Machine-learning estimates, not calculations

With ML-predicted r2SCAN+rVV10, we obtain for Pnma Ir3Si4(100) on Pnma CuSbS2(001) (remark: this method failed a lab check: work of separation) an interface separation energy of 2.07 J/m2. With ML-predicted r2SCAN+rVV10, we obtain for the YbPd(111)/KMgF₃(110) interface (remark: this method failed a lab check: work of separation) an interface separation energy of 0.92 J/m2. With ML-predicted r2SCAN+rVV10, we obtain for the AuSn(101̄1)/TaNi₂(110) interface an interface separation energy of 2.76 J/m2. Calculations on La(111) on BeAl2O4(100) (olivine structure) with ML-predicted r2SCAN+rVV10 (remark: this method failed a lab check: a work of adhesion's change between two substrates) yield a work of interfacial separation per unit area of 2.46 J/m2.